Machine-learning estimates, not calculations

GaN (space group P63mc), Zr migration by the interstitial mechanism, wurtzite, charge +4 by surrogate HSE06 hybrid DFT => migration barrier 1.82 eV
3C-carborundum (space group F-43m), C vacancy neighboring Pd substituting for Si by surrogate HSE06 hybrid DFT (remark: shallow levels aren't counted) => (+/2+) defect level above the top of the valence band 0.11 eV
β-gallium sesquioxide, diffusion of the C_{O}-V_{O} complex, q = +2 by ML-predicted HSE06 hybrid DFT => migration barrier 2.31 eV
monoclinic HfO2 (space group P21/c), Se on O's site next to interstitial N by surrogate HSE06 hybrid DFT => E_bind (positive = bound) for neutral defects 0.36 eV
monoclinic zirconium(IV) oxide (space group P21/c), Zr interstitial neighboring Sc substituting for Zr by ML-predicted HSE06 hybrid DFT (remark: shallow levels aren't counted) => (0/+) defect level above the top of the valence band 4.46 eV
θ-aluminum(III) oxide, diffusion of interstitial As, q = +5 by ML-HSE06 hybrid DFT => migration barrier 2.19 eV
diamond cubic Si (space group Fd-3m), interstitial C next to interstitial Co by surrogate HSE06 hybrid DFT => E_bind (positive = bound) for n-type limit, EF = Ec 1.7 eV
α-quartz SiO2 (space group P3221), Ge on Si's site next to interstitial C by ML-estimated HSE06 hybrid DFT (remark: shallow levels aren't counted) => (+/2+) defect level above the top of the valence band 2.07 eV
α-quartz GeO2 (space group P3121), Ga on Ge's site next to interstitial Ni by ML-predicted HSE06 hybrid DFT (remark: shallow levels aren't counted) => (-/0) defect level above the top of the valence band 3.78 eV